Machine-learning estimates, not calculations

Calculations on NdGa2 (10-11) (P6/mmm) on a Cu3Sn (021) (Pmmn) substrate with ML-estimated r2SCAN+rVV10 yield a separation work of 2.16 J m-2.
With ML-estimated r2SCAN+rVV10, we obtain for Al (111) (Fm-3m) on a Ba3Nb2O8 (0001) (R-3m) substrate (remark: this method failed a lab check: work of separation) a separation work of 0.35 J m-2.
Calculations on HfGe2 (010) (Cmcm) on a Rh2S3 (100) (Pbcn) substrate with ML-estimated r2SCAN+rVV10 (remark: this method failed a lab check: work of separation) yield a separation work of 2.42 J m-2.
Calculations on Na (100) (Im-3m) on a FeAs2 (101) (Pnnm) substrate with ML-estimated r2SCAN+rVV10 (remark: this method failed a lab check: work of separation) yield a separation work of 1.2 J m-2.
Calculations on SrAg5 (0001) (P6/mmm) on a Ta5Si3 (110) (I4/mcm) substrate with ML-estimated r2SCAN+rVV10 yield a separation work of 2.57 J m-2.
Calculations on Pnma CoB(001) on I4/m Ga2Te5(100) with ML-estimated r2SCAN+rVV10 (remark: this method failed a lab check: work of separation) yield a separation work of 2.34 J m-2.
With ML-estimated r2SCAN+rVV10, we obtain for the Cr (110)–Ti-ended Ti5Si3 (10−11) interface (remark: this method has passed no lab check, and failed one on pairs that react) an ideal work of separation (W_sep) of 3.65 J m-2.
With ML-estimated r2SCAN+rVV10, we obtain for I-42m Cu2CdGeSe4(001) on P63/mmc InGaO3(11-20) a separation work of 0.75 J m-2.
Calculations on Pb (100) (Fm-3m) on a TiC (100) (Fm-3m) substrate with ML-estimated r2SCAN+rVV10 yield a separation work of 1.21 J m-2.
With ML-estimated r2SCAN+rVV10, we obtain for TaN (10-11) (P-62m) on a V3Si (100) (Pm-3n) substrate a separation work of 4.03 J m-2.
Calculations on Fm-3m ScB12(110) on P42/mnm ZnF2(100) with ML-estimated r2SCAN+rVV10 (remark: this method failed a lab check: work of separation) yield a separation work of 2.06 J m-2.
Calculations on ZrN (100) (Fm-3m) on a ScPt3 (100) (Pm-3m) substrate with ML-estimated r2SCAN+rVV10 yield a separation work of 3.48 J m-2.
Calculations on the TiN (001)–Bi2O3 (−101) interface with ML-estimated r2SCAN+rVV10 (remark: this method failed a lab check: a work of adhesion's change between two substrates) yield an ideal work of separation (W_sep) of 1.26 J m-2.
Calculations on SrS (100) (Fm-3m) on a K3As (0001) (P6_3/mmc) substrate with ML-estimated r2SCAN+rVV10 yield a separation work of 0.29 J m-2.
Calculations on PtSi (011) (Pnma) on a PtSn (10-10) (P6_3/mmc) substrate with ML-estimated r2SCAN+rVV10 yield a separation work of 2.36 J m-2.
With ML-estimated r2SCAN+rVV10, we obtain for I4/mcm Mo5Ge3(100) on Pm-3m Sc3InN(100) a separation work of 2.44 J m-2.
With ML-estimated r2SCAN+rVV10, we obtain for Ru (10-11) (P6_3/mmc) on a Pd2Si (10-10) (P-62m) substrate a separation work of 4.26 J m-2.
With ML-estimated r2SCAN+rVV10, we obtain for Fm-3m Ir(100) on I4/mmm WSi2(001) a separation work of 5.36 J m-2.
Calculations on the Ni (111)–MoSi2 (001) interface with ML-estimated r2SCAN+rVV10 (remark: this method has passed no lab check, and failed one on pairs that react) yield an ideal work of separation (W_sep) of 4.58 J m-2.
With ML-estimated r2SCAN+rVV10, we obtain for HfC (100) (Fm-3m) on a Ba3In2O6 (001) (I4/mmm) substrate (remark: this method failed a lab check: work of separation) a separation work of 1.03 J m-2.
With ML-estimated r2SCAN+rVV10, we obtain for CdAs2 (100) (I4_122) on a Ge2As2Te5 (0001) (P-3m1) substrate a separation work of 0.48 J m-2.
With ML-estimated r2SCAN+rVV10, we obtain for P-62m Pd2Si(11-21) on Im-3m Ta(110) a separation work of 4.1 J m-2.
With ML-estimated r2SCAN+rVV10, we obtain for CaTi2O4 (010) (Cmcm) on a MgF2 (110) (P4_2/mnm) substrate (remark: this method failed a lab check: work of separation) a separation work of 1.1 J m-2.
Calculations on Os (10-11) (P6_3/mmc) on a NbPd3 (112) (I4/mmm) substrate with ML-estimated r2SCAN+rVV10 yield a separation work of 5.4 J m-2.
Calculations on Ho (0001) (P6_3/mmc) on a Zn (0001) (P6_3/mmc) substrate with ML-estimated r2SCAN+rVV10 yield a separation work of 2.34 J m-2.
Calculations on Ti3AlC (110) (Pm-3m) on an Ag (100) (Fm-3m) substrate with ML-estimated r2SCAN+rVV10 yield a separation work of 3.13 J m-2.
With ML-estimated r2SCAN+rVV10, we obtain for Co2MnAl (100) (Fm-3m) on a Pt (100) (Fm-3m) substrate a separation work of 5.98 J m-2.
Calculations on ThTe (110) (Pm-3m) on a BeTe (100) (F-43m) substrate with ML-estimated r2SCAN+rVV10 (remark: this method failed a lab check: work of separation) yield a separation work of 1.25 J m-2.
With ML-estimated r2SCAN+rVV10, we obtain for NiB (111) (Cmcm) on an YH2 (110) (Fm-3m) substrate a separation work of 2.22 J m-2.
Calculations on Cu6Sn5 (001) (C2/c) on a GaSb (110) (F-43m) substrate with ML-estimated r2SCAN+rVV10 (remark: this method failed a lab check: work of separation) yield a separation work of 1.16 J m-2.
Calculations on YAg (100) (Pm-3m) on a Pd7Se4 (100) (P2_12_12) substrate with ML-estimated r2SCAN+rVV10 yield a separation work of 4.23 J m-2.
With ML-estimated r2SCAN+rVV10, we obtain for PtO2 (100) (Pnnm) on an InSb (110) (F-43m) substrate a separation work of 2.25 J m-2.